{"formula": "SrBa₅O₆", "sg": "#12", "case": "Cᵢ", "xc": "an ML model of the study of a defect (r2SCAN, against HSE06's band edges, with one trapped carrier's self-interaction removed)", "remark": "further charges may be stable", "mid-gap defect formation energy in the most favourable chemical-potential limit [eV]": 1.69}
{"formula": "MgBO₂F", "sg": "#147", "case": "S_F, in the growth that favours it most", "xc": "ML-r2SCAN with HSE06 band edges", "remark": "further charges may be stable", "formation energy with the Fermi level at midgap [eV]": 3.24}
{"formula": "VZn₂N₃", "sg": "#36", "case": "Mo_V, in the growth that favours it most", "xc": "ML-r2SCAN with HSE06 band edges", "remark": "further charges may be stable", "formation energy with the Fermi level at midgap [eV]": -0.14}
{"formula": "BiTaO4", "sg": "C2/c", "case": "Cl on O's site, in the growth that favours it most", "xc": "ML-r2SCAN with HSE06 band edges", "remark": "further charges may be stable", "formation energy with the Fermi level at midgap [eV]": 1.54}
{"formula": "yttrium(III) phosphate (YPO₄)", "sg": "#141", "case": "Oᵢ, in the growth that favours it most", "xc": "ML-r2SCAN with HSE06 band edges", "remark": "further charges may be stable", "formation energy with the Fermi level at midgap [eV]": 3.33}
{"formula": "CdZn₂S₃", "sg": "#9", "case": "N_S", "xc": "an ML model of the study of a defect (r2SCAN+rVV10, against HSE06's band edges, with one trapped carrier's self-interaction removed)", "remark": "further charges may be stable", "mid-gap defect formation energy in the most favourable chemical-potential limit [eV]": 2.23}
{"formula": "InGaO3", "sg": "R-3", "case": "N on O's site, in the growth that favours it most", "xc": "ML-r2SCAN with HSE06 band edges", "remark": "further charges may be stable", "formation energy with the Fermi level at midgap [eV]": 2.82}
{"formula": "AlN", "sg": "Fm-3m", "case": "interstitial N, in the growth that favours it most", "xc": "ML-r2SCAN with HSE06 band edges", "remark": "further charges may be stable", "formation energy with the Fermi level at midgap [eV]": 6.33}